ML-r²SCAN gives Cr in Ti at 600 K a free energy of solute segregation to grain boundaries of -0.2 eV.
ML-r2SCAN+rVV10 gives amorphous PTeSe (atomic ratio P:Te:Se = 26:21:53) (remark: a learned potential made the glass) a mass density of 4.3 g/cc.
ML-r2SCAN+rVV10 gives monoclinic Ge3Li2S9Sc2 (space group C2/c) an E_f of -1.2 eV atom⁻¹.
ML-HSE06 with spin–orbit coupling predicts that Al0.25Ga0.75As0.8125P0.1875/Si0.625Ge0.34375Sn0.03125 on Si0.625Ge0.375(001) (remark: this method failed a lab check) has a conduction band offset (Si0.625Ge0.34375Sn0.03125 relative to Al0.25Ga0.75As0.8125P0.1875) of -0.3 eV.
ML-HSE06 with spin-orbit coupling where it matters, averaged at 300 K, over all directions gives trigonal AgInP4S6 (space group P3) (carriers: holes) an avg. mh* at the HSE06 level of 1.4 m₀.
ML-HSE gives CsDyGeI6 (space group P312) (remark: 4f levels left out) an estimated energy band gap of 3.8 eV.
ML-r2SCAN+rVV10 predicts that a (11-20)-oriented surface of rhombohedral BeTe2Zn (space group R3m) (from the bulk band edges) has an IP of 5.3 eV.
ML-r²SCAN predicts that TlTa on top of a-ZrO2 (remark: a learned potential made the glass) has a rigid work of separation of 0.6 J m-2.
ML-r2SCAN+rVV10 with HSE06 band edges gives a cubic CdS(111)A/tetragonal AlInP2(100) [zincblende (110)] heterostructure a valence band offset (CdS relative to AlInP2) of -0.8 eV.
ML-r²SCAN gives amorphous Ge24As8Ta10Te58 (remark: a learned potential made the glass) a static dielectric constant of 24.
ML-HSE predicts that monoclinic La3Rb3Se5Te (space group Cm) has an estimated energy band gap of 2.6 eV.
ML-r²SCAN gives amorphous Hf49Ba32Si12W7 oxynitride with 22% N (remark: a learned potential made the glass) a static dielectric constant of 15.
ML-r²SCAN gives a neutral Ni-site vacancy in rhombohedral CaGa2Ni9 (space group R-3m) (Ni-rich) an E_form of 0.8 eV.
ML-r2SCAN with HSE06's shift gives amorphous Bi–Si–O (35.3 at.% Bi, 3.9 at.% Si and 60.8 at.% O) (remark: a learned potential made the glass; this method failed a lab check) an estimated E_Tauc of 3.2 eV.
ML-r²SCAN gives amorphous FeAsSbTe (atomic ratio Fe:As:Sb:Te = 21:46:16:17) (remark: a learned potential made the glass) a static dielectric constant of 26.
ML-r2SCAN+rVV10 predicts that cubic AuMn5S8 (space group F-43m) has an E_f of -0.8 eV atom⁻¹.